Estimates, from a fitted model

# ML-estimated formation enthalpy [eV/atom]; ML-estimated shear modulus [GPa]
Ni₃WO₆ -1.7, 78
La3Cu22 -0.09, 35.6
Mg₉Si₃N₁₀ -1.2, 83
Pd₂O (palladium(I) oxide) (Cmcm, orthorhombic) -0.33, 34.8
Zn₂Ti₃O₈ -2.8, 64
HNO2 -0.35, 7.2
Lu₂Te₃ (lutetium(III) telluride) -1.5, 23.6
AlW2 -0.08, 135
InCl₃ (indium(III) chloride) -1.4, 7.8
AgNH₂ 0.08, 10.4
Ta₉WO₂₅ (C2, monoclinic) -2.9, 72
Ca₂Sc₂CrC₄ -0.47, 55
NaIF6 -1.9, 9.7
Zn2C 0.15, 87
Co3N2 0.00, 76
CsC -0.02, 5.8
ClBa₃O₄ -2.6, 24.0
Ta₃.₂₅Nb₀.₇₅C₂.₆₈ -0.71, 163
Ca6Cd9In4As14 -0.64, 31.3
Pd₂Ge -0.55, 42.9
P₂Te₃ 0.04, 17.2
CaO₆ -0.8, 12.9
Rb2MgCl4 -2.3, 11.0
OsF₂ -1.2, 34.6
Te₀.₈₇P₀.₁₃Pd (P6₃/mmc, hexagonal) -0.38, 22.0
PAu3 0.02, 22.1
NaMoN2 (R3) -0.60, 85
Fe₀.₇Ti₁.₃O₃ (R3̄, rhombohedral) -2.8, 60
AlGeRuO₇ -1.7, 26.8
SiAl₂Li -0.19, 48.7
K2CuLuF6 -3.2, 23.1
Rb₂EuZrBr₂Cl₆ -2.3, 8.5